* rhombohedral ScBO3 (#167), substitutional Pd on the Sc site (Pd_Sc): ML-r2SCAN with HSE06 band edges (remark: further charges may be stable) transition level above valence band (0/-1) 3.22 eV
* amorphous Ge19As10Se43Te28: ML-HSE06 (remark: a learned potential made the glass) estimated gap without tail states 1.82 eV